The following values are all machine-learning estimates of the named functional's results, rather than calculations or measurements. Some random noise has been added.

We consider the interface between Ga(010) and MgF2(100) (rutile structure) containing 14.3 atoms of H per square nanometre (remark: this method failed a lab check: a work of adhesion's change between two substrates), for which the ML-predicted r2SCAN+rVV10 impurity-modified work of separation is about 0.02 J/m2.
Based on ML-predicted r2SCAN+rVV10, the relaxed work of separation for the Ag(111)/Si2N2O(010) (sinoite structure) stack with 12.8 atoms/nm² of O between the layers (remark: this method failed its lab check) is estimated at about 2.0 J/m².
Next is the Cr(110)/Ta2C(01-12) (anti-CdI2 structure) interface with N at an areal density of 5.9 nm^-2 (remark: not checked against measurements), where ML-predicted r2SCAN puts the work of separation (relaxed separated slabs minus the joined interface, per unit area, with the impurity on its preferred side) at about 3.9 J/m2.
Going by ML-predicted r2SCAN+rVV10, the relaxed work of separation for Ag(111) deposited over 11.5 C atoms per square nanometre on Si-ended V3Si(111) (A15 structure) (remark: this method has passed no lab check, and failed one on pairs that react) should be about 1.3 J/m2.
We report the ML-predicted r2SCAN+rVV10 impurity-modified work of separation for CoSi2(110) (fluorite structure) covered first with 7.5 atoms of C per square nanometre and then with Sn(100) (remark: this method has passed no lab check, and failed one on pairs that react) as 1.41 J/m².
Turning to a layer of TiN(001) on a substrate of corundum-type Al2O3(0001) with H at a coverage of 0.21 ML sandwiched between them (remark: this method failed a lab check: a work of adhesion's change between two substrates), the ML-predicted r2SCAN+rVV10 work of separation after relaxation amounts to 0.5 J/m².
For the Sb(0001)/matlockite-type LaOBr(001) junction incorporating a sheet density of 1.2e15 H atoms per cm² (remark: not checked against measurements), ML-predicted r2SCAN gives the work of adhesion (energy per area to part the interface into relaxed surfaces, leaving the impurity where the energy is lower) as about 0.2 J/m2.
For an interface holding S at 0.87 monolayer coverage between Re(0001) and ZnO(10-10) (wurtzite structure) (remark: not checked against measurements), the relaxed separation energy per unit area expected from ML-predicted r2SCAN is about 0.0 J/m².
Within the ML-predicted r2SCAN approximation, the relaxed film-substrate work of separation for Ru(0001) on B-ended ScB2(11-21) (aluminium diboride structure) with a sheet density of 3.2e14 H atoms per cm² trapped beneath the film (remark: not checked against measurements) takes the value about 3.6 J/m².
Question: For B-ended TiB2(0001) (aluminium diboride structure) covered first with B at a coverage of 3/4 ML and then with Ag(111) (remark: not checked against measurements), what is the work of adhesion (energy per area to part the interface into relaxed surfaces, leaving the impurity where the energy is lower) in ML-predicted r2SCAN? Answer: 1.5 J/m².
At the ML-predicted r2SCAN+rVV10 level, the relaxed film-substrate work of separation for an interface holding N at a dose of 1.1e15 cm^-2 between Pd(111) and tugarinovite-type MoO2(100) (remark: this method has passed no lab check, and failed one on pairs that react) is about 0.28 J/m².
For the Pd(001)/MgO(110) (rock salt structure) boundary decorated with a sheet density of 5.4e14 H atoms per cm² (remark: not checked against measurements), the work of separation (relaxed separated slabs minus the joined interface, per unit area, with the impurity on its preferred side) at the ML-predicted r2SCAN level of theory is 1.7 J/m².
What does ML-predicted r2SCAN give for the film-substrate work of separation (including relaxation, with the impurity remaining on the surface where it is more stable) of an interface holding Cl at an areal density of 10.5 nm^-2 between Pb(111) and NaCl(001) (rock salt structure) (remark: not checked against measurements)? 0.08 J/m2.
We report the ML-predicted r2SCAN impurity-modified work of separation for In(101) deposited over H at an areal density of 10.5 nm^-2 on N-ended TaN(0001) (tungsten carbide structure) (remark: not checked against measurements) as 0.15 J/m².
Going by ML-predicted r2SCAN+rVV10, the separation energy per unit area (after relaxation, impurity kept on the side that minimizes the energy) for CoAl(110) on MgO(001) (rock salt structure) with 1.3e15 Mn atoms per square centimetre between them (remark: this method failed a lab check: a work of adhesion's change between two substrates) should be 1.9 J/m².
The ML-predicted r2SCAN functional places the relaxed interfacial work of separation for an overlayer of Rh(001) on corundum-type Ga2O3(11-20) with B at an areal density of 6.5 nm^-2 at the buried interface (remark: not checked against measurements) at about 1.26 J/m².
We report the ML-predicted r2SCAN relaxed work of separation (cost per unit area of detaching the film, with the impurity on the more favourable face) for the Sn(100)-on-rhombohedral trifluoride-type AlF3(01-12) interface carrying F impurities at 5.2e14 cm⁻² (remark: not checked against measurements) as 0.83 J/m2.
In the ML-predicted r2SCAN description of Mo(110) on ζ-Fe2N-type W2C(111) with 6.1e14 atoms/cm² of H where the two meet (remark: not checked against measurements), the relaxed interfacial work of separation is about 3.16 J/m2.
